Estimates from a network trained on simulations for materials that may not exist.

compound; space group; case; functional; remark; result
Au5GaAg; P4/mmm; -; ML-r2SCAN meta-GGA; -; resistivity–mean free path product along the best axis 10 ×10⁻¹⁶ Ω m²
Al3GaIr4La2; P-4m2; -; ML-r2SCAN meta-GGA; probably metallic, and in good metals electrons carry most of the heat; lower limit of lattice thermal conductivity 0.66 W/(m K)
STeZn2; P3m1; -; ML-r²SCAN+rVV10 and r²SCAN; -; highest piezoelectric harvester figure of merit 0.2 GPa
Ca4O7Y2; Cmce; (201) surface plane, from the bulk band edges; ML-r²SCAN+U; -; EA 0.4 eV
Al2Pd3Sb; Cmcm; -; ML-r2SCAN meta-GGA; -; perceptual lightness L* 79
LaY5MnFe10Ni; Pbcm; -; ML-r2SCAN meta-GGA; -; elastic constant C33 145 GPa
Ca2Mg3Pd12Sb13Sr6; P2_1/m; -; ML-r2SCAN meta-GGA; -; rms band velocity at the Fermi level 4.4 ×10⁵ m/s
As2FeRuV2; Pm; -; ML-r²SCAN shifted to the HSE06 gap; -; estimated energy difference ΔE (absorption onset minus band gap) 0.67 eV
Li7O6Ta; R3; point defect Fe_Li; ML-r²SCAN with HSE06 band edges; further charges may be stable; transition level ε(0/-1) measured down from the CBM 0.8 eV
CaIn2Se4; Cccm; -; ML-r²SCAN+rVV10; -; elastic constant C66 21 GPa
Ca2SnTe5; P4_2/mbc; -; ML-r²SCAN+rVV10; -; SOC-corrected cohesive energy 3.3 eV/atom
La2SiO5; C2/c; -; ML-r2SCAN meta-GGA; -; lattice vibrational free energy at 600 K -57 meV/atom
EuHTe; P4/nmm; -; ML-r2SCAN meta-GGA; -; total density of states (TDOS) at E_F 0.8 per eV per atom
PdSr2Zn5; I4mm; -; ML-r2SCAN meta-GGA; -; bare Drude plasma energy 4.5 eV
As4BeGe2Mg; I-4; for T = 300 K; ML-r2SCAN meta-GGA; -; C_V/V 1.7 MJ/(m³ K)
AgBa2Pt; P2_1/m; -; ML-r2SCAN meta-GGA; -; Poisson's ratio ν 0.31
Sr7Zr(BO3)6; R-3; -; ML-r²SCAN+SOC; -; coefficient α of the SOC-induced valence-band spin splitting 0.000 eV Å
In6LaMn; P4/mmm; -; ML-r2SCAN meta-GGA; -; largest intraband plasma frequency 4.5 eV
CuMgTe3Y; P2_1/m; -; ML-r²SCAN+rVV10 and r²SCAN; -; average energy of the polar longitudinal-optic modes 23 meV
Fm-3m NdS(100) on I4/mmm Sr3Ti2O7(001); -; -; ML-r²SCAN+rVV10; -; minimum distance across the interface d_min 2.3 angstrom
Au5Ba6In; Cmmm; -; ML-r2SCAN meta-GGA; -; rms band velocity at the Fermi level 4.3 ×10⁵ m/s
BaGe9O27Sr2Ti3; P4_2/m; -; ML-r²SCAN+SOC; -; r2SCAN band gap with spin-orbit coupling 3.7 eV
CuZn(110)/LiYF4(112); -; -; ML-r²SCAN+rVV10; -; interfacial distance 2.2 angstrom
C12H13ClO2; C2; -; ML-r²SCAN+rVV10; -; elastic constant C66 5 GPa